Bi₄PdAu₂Zn (R3̄m) by ML-DFT-r2SCAN → estimated fundamental gap including spin–orbit effects 0.00 eV